Machine-learning estimates, not calculations

3C-SiC, Hf(i)(0) by ML-estimated HSE06 → rate-limiting migration barrier 1.8 eV
SnO2 (P42/mnm), migration of interstitial Ge, rutile, charge +4 by estimated r2SCAN → kinetic barrier to long-range diffusion 0.45 eV